Surrogate-model predictions

When Th3P4-type Th3As4 is calculated with ML-r²SCAN, the largest harvesting figure is 0.75 GPa. We ran ML-r2SCAN+U and HSE06 on LaMgMnHgO6 (space group Pc, monoclinic) and found that its largest harvesting figure is 1.61 GPa. When Na12Cd4Cl3O9F12 (space group P1, triclinic) is calculated with ML-r²SCAN, the largest harvesting figure is 0.73 GPa. When Tl2CdSnTe4 (space group I-42m) is calculated with ML-r2SCAN+rVV10 and r2SCAN, the largest harvesting figure is 0.32 GPa. We ran ML-r²SCAN on La3NaSnS7 (space group P63, hexagonal) and found that its largest harvesting figure is 7.70 GPa. We ran ML-r²SCAN on YSc(AsO4)2 (space group I-4m2, tetragonal) and found that its largest harvesting figure is 1.40 GPa. When wurtz-stannite Ag2CdSiS4 is calculated with ML-r²SCAN, the largest harvesting figure is 2.77 GPa. We ran ML-r²SCAN on SrAlSiN3 (space group P21, monoclinic) and found that its largest harvesting figure is 4.44 GPa.